Machine-learning estimates, not calculations

Within ML-HSE06, one Be atom in an interstitial position directly beside substitutional Lu on the Hf site in polar orthorhombic HfO2 (remark: shallow levels aren't counted) is found to have a transition level above valence band (+2/+1) of 0.29 eV. Substitutional Ti on the C sublattice beside N substituting for C in 4H-SiC was studied in ML-HSE06 (remark: shallow levels aren't counted), where its thermodynamic +1/0 level above the valence band equals 2.65 eV. A nearest-neighbor pair of a Zr_Al substitution and W replacing an Al atom in w-AlN was studied in ML-HSE06 (remark: shallow levels aren't counted), where its -1/-2 charge-state transition energy above the VBM equals 5.27 eV.